Estimates for ideal, clean interfaces

Q: What does ML-estimated r2SCAN+rVV10 give for Pnma Cr3C(010) on I4/mmm In(101)?
A: The W_sep is 3.2 J/m^2.

Task: estimate the ML-estimated r2SCAN+rVV10 result for P63/mmc C(0001) on top of P21/c Co2Al9(101).
Answer: W_sep 0.4 J/m^2

Q: What does ML-estimated r2SCAN+rVV10 give for Pm-3m TmAu(100) on I4/mcm Ta5Ge3(110)?
A: The W_sep is 3.5 J/m^2.